Machine-learning estimates, not calculations

| Crystal | Space group | System | Method | Remark | Result |
|---|---|---|---|---|---|
| cubic ZnTe | F-43m, No. 216 | C_Zn–Y_Zn pair | estimated HSE06 | shallow levels aren't counted | (1+/1-) level relative to the valence band maximum 1.57 eV |
| θ-Al2O3 | - | In_Al–Mg_Al pair | surrogate HSE06 | - | complex binding energy (energy cost of separating the pair) for Fermi level in the middle of the gap 0.02 eV |
| polar orthorhombic HfO2 | - | Mg_i diffusion, neutral | estimated HSE06 | - | migration barrier 1.85 eV |
| beta-Ga2O3 | C2/m, No. 12 | Mo_Ga–Si_Ga pair | ML-estimated HSE06 | - | complex binding energy (energy cost of separating the pair) for (Mo_Ga–Si_Ga)^{1+} formed from Mo_Ga^{0} + Si_Ga^{1+} 0 eV |
| tetragonal ZrO2 | - | Pd_i diffusion, neutral | ML-estimated r²SCAN | - | migration barrier 1.26 eV |
| HfSiO4 | I41/amd | B on Si's site next to interstitial Mn | ML-estimated HSE06 | - | complex binding energy (energy cost of separating the pair) for Fermi level at the valence band maximum 1.2 eV |
| hexagonal GaN | - | Sn_Ga–N_i pair | estimated HSE06 | - | complex binding energy (energy cost of separating the pair) for neutral defects 1.28 eV |
| alpha-quartz SiO2 | P3_221, No. 154 | K_i–K_i pair | ML-estimated HSE06 | - | complex binding energy (energy cost of separating the pair) for (K_i–K_i)^{2+} formed from K_i^{1+} + K_i^{1+} -0.95 eV |
| AlN | P63mc | Sb migration by the vacancy mechanism, wurtzite, on Al's site, paired with a vacancy of Al, charge -3 | surrogate r²SCAN | - | migration barrier 2.67 eV |
| cubic In2O3 | - | La_In–Ni_i pair | surrogate HSE06 | shallow levels aren't counted | (1+/0) level relative to the valence band maximum 2.42 eV |
| 4H-SiC | - | P_Si–V_C pair | ML-predicted HSE06 | - | complex binding energy (energy cost of separating the pair) for (P_Si–V_C)^{1-} formed from P_Si^{1+} + V_C^{2-} 2.44 eV |
| diamond-cubic Ge | - | V_Ge–Na_i pair | ML-HSE06 | - | complex binding energy (energy cost of separating the pair) for Fermi level at the conduction band minimum 1.51 eV |
| zinc blende Si0.5Ge0.5 | - | F_Ge–La_Ge pair, chemically ordered alloy | ML-HSE06 | - | complex binding energy (energy cost of separating the pair) for (F_Ge–La_Ge)^{0} formed from F_Ge^{1+} + La_Ge^{1-} 1.68 eV |
| wurtzite ZnO | P6_3mc, No. 186 | Si_O–K_i pair | estimated HSE06 | - | complex binding energy (energy cost of separating the pair) for (Si_O–K_i)^{3+} formed from Si_O^{2+} + K_i^{1+} -0.35 eV |
| MgO | Fm-3m | S migration by the interstitial mechanism, rock-salt, charge -2 | ML-r²SCAN | - | migration barrier 1.89 eV |
| ordered ferroelectric Hf0.5Zr0.5O2 | - | Au_i diffusion, +2 charge state | ML-predicted HSE06 | - | migration barrier 1.71 eV |